Output of a DFT surrogate for real and hypothetical materials.

Within ML-r²SCAN, Au₅Cu₅ScZr (#47) is found to have a plasma frequency of 4.49 eV.

Al₂GaLa₅ (#140) was studied in ML-r²SCAN, where its plasma frequency equals 1.93 eV.

Zn₂Sc₃Mn (#26) was studied in ML-r²SCAN, where its plasma frequency equals 2.06 eV.

Within ML-r²SCAN, AlInBa (#12) is found to have a plasma frequency of 2.21 eV.

Within ML-r2SCAN+rVV10, Sc₂NaCsSb₂S (#139) is found to have a plasma frequency of 1.48 eV.

Rh₆Zr₅Ca (#63) was studied in ML-r²SCAN, where its plasma frequency equals 3.92 eV.

CuNi₄Mn (#11) was studied in ML-r²SCAN, where its plasma frequency equals 5.06 eV.

Co₂HoB₂ (#139) was studied in ML-r²SCAN, where its plasma frequency equals 4.53 eV.